Estimates for ideal, clean interfaces

ML-predicted r²SCAN+rVV10 run on body-centered cubic W(110)/SrTl(100) interface finished: work of separation = 2.59 J m-2
ML-predicted r²SCAN+rVV10 run on hexagonal NbN(10-10)/DyCl3(010) interface (remark: this method failed a lab check: work of separation) finished: work of separation = 0.27 J m-2
ML-predicted r²SCAN+rVV10 run on P21/m Ir4Si5(001) on F-43m AlP(110) (remark: this method failed a lab check: work of separation) finished: work of separation = 1.57 J m-2
ML-predicted r²SCAN+rVV10 run on V2C(110)/Hf3Si2(110) interface finished: work of separation = 4.9 J m-2